Estimates, from a fitted model

# ML-estimated band gap [electron volts]; ML-estimated Debye temperature [K]; ML-estimated melting point [kelvin]; ML-estimated thermal conductivity [W/m·K]; ML-estimated enthalpy of formation ΔH_f [eV/atom]
PbO0.9Se0.1, 1.87 161 1052 1.42 -1.09
AgHgPS3, 2.31 183 816 0.499 -0.30
orthorhombic LaHo2TaO7 (lanthanum holmium tantalum oxide) (space group Cmcm), 4.36 423 2468 1.07 -3.73
BaIn2GeSe0.18S5.82, 2.86 234 1261 0.73 -1.07
LuSb2BiO8, 3.26 393 1655 2.76 -2.07
K3SmAs2S6.8Cr1.2, 1.59 243 1143 0.91 -1.18
Eu0.25Ba0.75Li2SnSe4, 1.82 205 1187 0.99 -1.32
CdSn0.85Ge0.15As2, 0.29 230 941 4.20 -0.14